cadmium tantalum oxide Cd4Ta2O9 in P-3c1 by ML-r²SCAN+U => estimated VBM–CBM gap 2.86 eV